These calculated values have been blurred a little, so none is exact

Task: estimate the approximate HSE result for Hf on Ga's site next to a vacancy of O in beta-Ga2O3 (space group C2/m) (remark: Hf_Ga–v_O(+3) has rearranged away from the named sites).
Answer: (+3/+1) charge transition level above the VBM 2.66 eV

Task: estimate the approximate HSE result for N on Ge's site next to interstitial H in diamond-cubic Ge (space group Fd-3m) (remark: at or just beyond a band edge in HSE06).
Answer: (+1/0) charge transition level above the VBM 0.27 eV

Q: What does approximate r²SCAN give for diffusion of Zr-site Nb via Zr vacancies in ZrO2 (space group No. 14) (monoclinic, -3 charge state)?
A: The migration energy barrier along the [0 0 1] direction is 3.06 eV.

Task: estimate the approximate HSE result for Ge on Si's site next to O on N's site in beta-Si3N4 (space group P63/m).
Answer: (+1/-1) charge transition level above the VBM 2.69 eV

Task: estimate the approximate HSE result for the Hf_Al-Ga_Al associate in AlN.
Answer: (+1/0) charge transition level below the CBM 0.64 eV

Q: What does approximate HSE give for Ga_Hf in ordered Hf0.5Zr0.5O2 (space group No. 7) (ordered arrangement of the alloy atoms) (remark: some electrons of Ga_Hf(-3) may be the host's own; the host may rearrange around Ga_Hf(-3))?
A: The (-1/-3) charge transition level above the VBM is 5.2 eV.

Task: estimate the approximate HSE result for O_C in 4H-SiC.
Answer: (+1/0) charge transition level above the VBM 2.37 eV

Q: What does approximate HSE give for the Y_Al-Hf_Al associate in α-Al2O3?
A: The (+1/0) charge transition level above the VBM is 6.08 eV.

Task: estimate the approximate HSE result for the V_O-Ca_Y associate in C-type Y2O3 (remark: at or just beyond a band edge in HSE06).
Answer: (-1/-2) charge transition level above the VBM 5.31 eV

Task: estimate the approximate HSE result for V_S in zinc-blende ZnS (space group No. 216).
Answer: (0/-1) charge transition level above the VBM 2.9 eV

Q: What does approximate HSE give for As on N's site next to Si on Ga's site in wurtzite GaN (space group P63mc)?
A: The binding energy Eb for As_N⁰ + Si_Ga⁺¹ -> (As_N–Si_Ga)⁺¹ (energy released on pairing) is -0.64 eV.

Q: What does approximate HSE give for the Si_Hf-La_Hf associate in monoclinic HfO2 (space group No. 14) (remark: some electrons of La_Hf–Si_Hf(-3) may be the host's own)?
A: The (-1/-3) charge transition level above the VBM is 6 eV.

Q: What does approximate HSE give for the Sn_Si-Ga_Si associate in α-quartz SiO2 (space group No. 154)?
A: The binding energy Eb for Fermi energy at mid-gap (energy released on pairing) is -0.09 eV.

Task: estimate the approximate HSE result for the H_i-O_As associate in AlAs.
Answer: binding energy Eb for O_As⁺¹ + H_i⁺¹ -> (O_As–H_i)⁺² (energy released on pairing) -0.01 eV

Task: estimate the approximate r²SCAN result for Ga migration by the vacancy mechanism in BeO (space group P63mc) (wurtzite, on Be's site, paired with a vacancy of Be, charge -1).
Answer: Em in the (0 0 1) plane 1.64 eV

Q: What does approximate HSE give for the Hf_In-F_O associate in ZnGaInO4 (space group No. 10) (ordered arrangement of the alloy atoms)?
A: The binding energy Eb for F_O⁺¹ + Hf_In⁺¹ -> (F_O–Hf_In)⁺² (energy released on pairing) is 0.28 eV.